## CsTi(PO4)2 (C2/m, monoclinic)
ML-r²SCAN results
frequency of the highest phonon mode: 1235 cm⁻¹

## WSe2 (P63/mmc), W on Se's site, in the growth that favours it most
ML-r2SCAN+rVV10 with HSE06 band edges results
remark: further charges may be stable
formation energy E_f of the defect with charge 0 for a Fermi level at the top of the valence band: 5.27 eV

## ordered Ba0.5Ca0.5Ag2 (P6/mmm, hexagonal)
ML-r²SCAN results
elastic stiffness constant C44: 15.6 GPa

## C22H42F4N4Pd (C2/m, monoclinic)
ML-r2SCAN+SOC results
linear spin-splitting coefficient of the conduction band: 0.0000 eV Å

## In0.1875Al0.75Ga0.0625As/GaAs1−xPx (x = 0.0625) on GaAs(001)
ML-HSE06+SOC results
estimated band gap Eg of In0.1875Al0.75Ga0.0625As: 1.82 eV

## Hf2In2FeNi9Sb4 (C2)
ML-r²SCAN results
absolute spin polarisation at the Fermi level: 0.7 %

## Sr4Zr5Si4O22 (C2/m, monoclinic)
ML-r²SCAN results
largest phonon band gap: 129 cm⁻¹

## Hf2Fe17 (P63/mmc, hexagonal)
ML-r²SCAN results
TMF: 1170 K

## Mg3Cr3Se2O16 (Cm, monoclinic)
ML-r2SCAN+U results
estimated smallest valence-to-conduction band separation at the same k-point: 0.94 eV

## Mg2AuNbO6 (P21/c, monoclinic)
ML-r2SCAN shifted to the HSE06 gap results
direct-transition absorption onset at α = 1 × 10⁴ cm⁻¹: 3.17 eV

## ZrIn3Te4Pd6 (P-3m1, trigonal)
ML-r²SCAN results
elastic stiffness constant C12: 60 GPa

## Mn6RuCa (P4/mmm, tetragonal)
ML-r²SCAN results
E(lowest non-FM order) − E(FM): -220 meV per magnetic atom

## Sr3Ta6Ge4O26 (P-62m, hexagonal)
ML-r²SCAN results
mh* (ab plane): 22.0 m_e

## UTiI6 (P-31m)
ML-r2SCAN+U+rVV10 results
energy difference from the first conduction band to the next with the same spin: 0.04 eV

## O2Al6Mn11 (P-6m2, hexagonal)
ML-r²SCAN results
crystal density: 5.16 g/cc

## Ca3Nb4Ir6Pd2Pt13 (Pnnm, orthorhombic)
ML-r²SCAN results
ε″ (interband, 0.75 eV): 53

## LaDyCo4Si4 (P4/mmm, tetragonal)
ML-r²SCAN results
root-mean-square Fermi velocity: 4.28 ×10⁵ m/s

## Ag2B9Ir9Pt19 (P222, orthorhombic)
ML-r²SCAN results
bulk modulus B: 261 GPa

## YBaIrZn (F-43m, cubic)
ML-r²SCAN results
energy of the lowest plasmon mode: 10.3 eV

## ZrIr6Si4 (P-6m2, hexagonal)
ML-r²SCAN results
bulk/shear modulus ratio: 2.54

## VPt6In (P4/mmm, tetragonal)
ML-r²SCAN results
ε″ (interband, 2 eV): 38.5

## SrCa2Ga4 (Cmmm)
ML-r²SCAN results
real part of the relative permittivity at 633 nm: -1.9

## AlTa4Se8 (P63/mmc, hexagonal)
ML-r²SCAN results
solar absorptance at zero transmittance: 68.1 %

## CrTeSbO6 (P42nm, tetragonal)
ML-r2SCAN+U+rVV10 results
crystal density: 6.41 g/cc